Predictions of a model fitted to DFT (not simulated directly).

formula & symmetry & case & theory & remark & result \\
\hline
Ti2Pd on CdS(10-10) & - & - & ML-r2SCAN with HSE06 band edges & this method failed a lab check & electron barrier 0.0 eV \\
monoclinic tin(II) hydrogen phosphate (SnHPO4) & No. 14 & point defect C_O & ML-r2SCAN+rVV10 with HSE06 band edges & further charges may be stable & transition level above valence band (0/-1) 1.4 eV \\
rhombohedral Ga3 Ni4 Si1 & No. 146 & - & ML-DFT-r2SCAN & - & predicted band gap 0.0 eV \\
amorphous Hf0.6Er0.4O1.8 on 4H-SiC & - & - & ML-r2SCAN with hybrid band edges & a learned potential made the glass; this method failed a lab check; 4f levels left out & electron barrier 0.6 eV \\
β-Al1.25In0.25Ga0.5O3/β-Al1.5In0.25Ga0.25O3 heterojunction on a (010) β-Al0.5Ga1.5O3 substrate & - & - & an ML model of a dielectric-dependent hybrid+SOC & this method failed a lab check & hole barrier from the first layer into the second 0.1 eV \\
monoclinic Ba6 O1 S1 Si2 & No. 6 & point defect O_i & ML-r2SCAN with HSE06 band edges & further charges may be stable & transition level above valence band (0/-1) 0.3 eV \\
Y3Ru electrode on a-ZrO2 & - & - & ML-DFT-r2SCAN & a learned potential made the glass; this method failed a lab check & effective work function 3.6 eV \\
KTaO3/YGaO3 on SrTiO3(001) & - & - & an ML model of a dielectric-dependent hybrid+SOC & this method failed a lab check & electron barrier from the first layer into the second 2.1 eV \\
rhombohedral ordered Ba0.2Sr0.8O(01-18) surface & No. 166 & from the bulk band edges & ML-DFT-r2SCAN & - & ionization potential 3.7 eV \\
Ca2RhO5 & Pnma & - & ML-DFT-r2SCAN & - & formation energy -2.0 eV per atom \\
monoclinic In1 Pd2 Sn1 Sr1 & No. 11 & - & ML-DFT-r2SCAN & - & plasma frequency 4.5 eV \\
RuSi & P213 & Cd on Si's site, in the growth that favours it most & ML-r2SCAN with HSE06 band edges & further charges may be stable & formation energy with Fermi level in mid gap 2.4 eV \\
Se0.89Ge0.11 glass & - & - & ML-r2SCAN with HSE06's shift & a learned potential made the glass; this method failed a lab check & predicted Tauc gap 1.6 eV \\
cubic ordered In1.5Ga0.5O3 & No. 206 & neutral point defect Va_In, indium chemical potential at its upper limit & ML-DFT-r2SCAN & - & formation energy 8.3 eV \\
orthorhombic Ca3 O7 Ti2 & No. 36 & - & ML-DFT-HSE06 & - & shear modulus 82 GPa \\
1T-TaS2–single-layer PdSe2 interface & - & - & ML-r2SCAN+rVV10 with HSE06 band edges & this method failed a lab check & electron barrier 1.4 eV \\
NaTaO3(010) covered by Zr(0001) & - & - & ML-r2SCAN+rVV10 & this method failed a lab check & work of separation 1.4 J/m² \\
trigonal K1 S3 Zr2 & No. 164 & - & ML-DFT-r2SCAN & - & formation energy -1.8 eV per atom \\
In5Bi3Ag & I4/mcm & (110) surface & ML-r2SCAN+rVV10 & - & surface energy 0.5 J/m² \\
orthorhombic Al3 Li1 Sb2 Sn1 & No. 44 & point defect Mn_Sb & an ML model of the study of a defect (r2SCAN, against HSE06's band edges) & further charges may be stable & defect's formation energy in mid-gap, under the growth that favours it 1.5 eV \\
orthorhombic Cd2 In1 Li1 S1 Te3 & No. 31 & - & ML-DFT-r2SCAN & - & electronic permittivity by r2SCAN 6.5 \\
P-6m2 NbN(10-11) on Pbca PdS2(001) & - & - & ML-r2SCAN+rVV10 with HSE06 band edges & this method failed a lab check & electron barrier 0.4 eV \\
rhombohedral Ag7 Th2 & No. 166 & - & ML-DFT-r2SCAN & - & bulk modulus 96 GPa \\
rhombohedral Al3 Fe1 Pd1 Zr1(21-31) surface & No. 160 & - & ML-DFT-r2SCAN & - & surface energy 1.9 J/m² \\